# Neural-network predictions

ML-r2SCAN+rVV10 run on amorphous Si75Al15Sr10 oxynitride with 43% N (remark: a learned potential made the glass) finished: material density = 2.96 g/cm3
ML-HSE06+SOC run on AlAs/In0.5625Al0.4375As0.8125P0.1875 heterojunction, (001) orientation, at the in-plane lattice constant of GaAs0.0625P0.9375 (remark: this method failed a lab check) finished: CBM of the second layer relative to the first layer = 0.05 eV
ML-r2SCAN run on amorphous In36Ga36Zn28 oxide (remark: a learned potential made the glass) finished: total dielectric constant (electronic + ionic) = 13.7
ML-r2SCAN+rVV10 run on Ca2MgSe3 (Immm), (100) facet finished: surface energy γ = 0.54 J/m2
ML-r2SCAN+rVV10 run on Si0.72Y0.28OxNy glass (N/(N+O) = 0.38) (remark: a learned potential made the glass) finished: material density = 3.51 g/cm3
ML-r2SCAN+rVV10 run on Zn(0001) on ZnWO4(010) (remark: this method failed a lab check) finished: work of separation = 0.50 J/m2
ML-r2SCAN+rVV10 run on bilayer Ga2Br5 (remark: this method failed a lab check) finished: work of separation = 0.182 J/m2
ML-r2SCAN+rVV10 run on bilayer NbC4O4F(H2O)2 (remark: this method failed a lab check) finished: work of separation = 0.362 J/m2
ML-r2SCAN run on ScNi2B2 (C2/c), (11-1) facet finished: DFT-r2SCAN adsorption energy of atomic hydrogen = -0.74 eV
ML-r2SCAN+rVV10 run on Ba3Si2As4 (C2/c), V_Ba^0, Ba-rich growth conditions finished: formation energy E_f = 5.08 eV
ML-r2SCAN+rVV10 run on C10H12ClN3O3S (Cc) finished: E_form = -0.23 eV atom⁻¹
ML-r2SCAN+rVV10 run on PbI2 monolayer contacted by TiS2 finished: unrelaxed interfacial cleavage energy = 0.20 J/m2
ML-HSE06 run on Ac2Ti6Mn9Ge5 (P-3m1) finished: estimated energy gap = 0.00 eV
ML-HSE06 with spin-orbit coupling where it matters, averaged at 300 K, over all directions run on Li2SrTiS4 (I-42m) finished: average effective mass of holes with the HSE06 hybrid functional = 0.99 m₀
ML-r2SCAN+rVV10 run on Sr(111) on Ti-terminated PbTiO3(100) (remark: this method failed a lab check) finished: work of separation = 1.89 J/m2
ML-r2SCAN+rVV10 run on Ba4H8N2O4 (Pbca) finished: m_e* = 0.72 m₀
ML-r2SCAN+rVV10 run on cubic Y2Ti2O7(100) with a cubic CdF2(111) overlayer (remark: this method failed a lab check) finished: work of separation = 1.24 J/m2
ML-r2SCAN+rVV10 with HSE06 band edges run on NaSc3In10Se19S (P-1), Sr_Na (remark: further charges may be stable) finished: donor level (0/+1) above E_v = 1.41 eV
ML-r2SCAN+rVV10 run on bilayer FeBr3 (remark: this method failed a lab check) finished: work of separation = 0.202 J/m2
ML-r2SCAN run on Si0.74Y0.23Ti0.03OxNy glass (N/(N+O) = 0.12) (remark: a learned potential made the glass) finished: energy of formation per atom = -2.87 eV atom⁻¹
ML-r2SCAN+rVV10 run on Rh(111) on TaC(001) (remark: this method failed a lab check) finished: work of separation = 3.87 J/m2
ML-r2SCAN+rVV10 run on rhombohedral Sb2TeSe2(0001) with a cubic K2SnCl6(111) overlayer (remark: this method failed a lab check) finished: work of separation = 0.23 J/m2
ML-r2SCAN+rVV10 run on amorphous Zr57Zn22Nb21 oxide (remark: a learned potential made the glass) finished: ΔE_form = -3.14 eV atom⁻¹
ML-r2SCAN+rVV10 run on tetragonal Ba2MgSi2O7, absolute temperature 300 K finished: κ_L (isotopically pure) = 4.0 W m-1 K-1